Estimated by a model fitted to DFT

Interstitial H next to interstitial Hf in monoclinic HfO2 in P21/c was studied in ML-HSE06 (remark: shallow levels aren't counted), where its transition level above valence band (+2/+1) equals 4.16 eV.
Within ML-predicted HSE06, Sc on Ge's site next to interstitial F in alpha-quartz GeO2 in P3121 (remark: shallow levels aren't counted) is found to have a transition level above valence band (+1/0) of 0.87 eV.
Ti on B's site next to interstitial Cu in h-BN in P63/mmc was studied in ML-estimated HSE06 (remark: shallow levels aren't counted), where its transition level above valence band (0/-1) equals 4.85 eV.
Within ML-HSE06, the copper–titanium complex (Cu(Al)–Ti(Al)) in alpha-aluminum(III) oxide in R-3c (remark: shallow levels aren't counted) is found to have a transition level above valence band (-2/-3) of 7.28 eV.
Within ML-predicted HSE06, C on Ga's site next to Ti on Ga's site in wurtzite GaN in P63mc (remark: shallow levels aren't counted) is found to have a transition level above valence band (+1/0) of 2.99 eV.
Within ML-predicted HSE06, the hydrogen–sodium complex (H(i)–Na(i)) in MgO (magnesium monoxide) in Fm-3m (remark: shallow levels aren't counted) is found to have a transition level above valence band (+2/0) of 4.33 eV.
Within ML-estimated HSE06, the cadmium–oxygen complex (Cd(C)–O(i)) in 4H-carborundum (remark: shallow levels aren't counted) is found to have a transition level above valence band (+2/+1) of 0.51 eV.
Within ML-HSE06, the vacancy–cobalt complex (Vac(In)–Co(i)) in bixbyite diindium trioxide in Ia-3 (remark: shallow levels aren't counted) is found to have a transition level above valence band (+2/+1) of 1.06 eV.